Machine-learning estimates, not calculations

| Crystal | Functional | Remark | Work of separation [J m-2] |
|---|---|---|---|
| Fm-3m SrSe(100) covered by Fm-3m Yb(111) | surrogate r²SCAN+rVV10 | this method failed a lab check: work of separation | 0.76 |
| I4/mmm Ba4As2O(001) on Pnna GeAsSe(001) | surrogate r²SCAN+rVV10 | - | 0.56 |
| P-4m2 InGaP2(112) [zincblende (110)] covered by Cmce CoGe2(201) | surrogate r²SCAN+rVV10 | this method failed a lab check: work of separation | 1.29 |
| Pnnm Zr2Se(100) on Pm-3m YZn(110) | surrogate r²SCAN+rVV10 | - | 1.85 |
| P42/nmc HfO2(100) covered by Pnma BaI2(001) | surrogate r²SCAN+rVV10 | - | 0.59 |
| Pnnm RuP2(010) covered by P6/mmm AlB2(0001) | surrogate r²SCAN+rVV10 | this method failed a lab check: work of separation | 2.63 |
| R-3m RbLuSe2(10-14) on P63mc GaN(11-20) | surrogate r²SCAN+rVV10 | - | 0.81 |
| P63mc GaN(10-10) covered by I4/mcm Zr2Si(101) | surrogate r²SCAN+rVV10 | this method failed a lab check: work of separation | 2.74 |